Machine-learning estimates, not calculations

film of Pm-3m TmTl (111) on Im-3m Na (111) | ML-r2SCAN+rVV10 | work per unit area to separate the interface into two free surfaces 1.1 J/m^2